Estimates, from a fitted model

Columns: ML-estimated melting point [K]; ML-estimated formation energy [eV/atom]; ML-estimated bulk modulus [GPa]; ML-estimated thermal conductivity κ [W m⁻¹ K⁻¹]
BrCl is 219, -0.12, 7.5, 1.24
RhB2 is 1771, -0.26, 260, 49.4
EuHgGeS4 is 1170, -1.0, 41, 1.06
InSi3N3F6 is 1053, -2.4, 41, 3.64
Sc3BiO6 is 2024, -3.2, 150, 2.53
Ba3WS6 is 1592, -1.7, 44, 0.80
La9.94Pt0.06OsAl3 is 1121, -0.31, 41, 0.74
LaBr2F is 1134, -3.1, 34, 1.96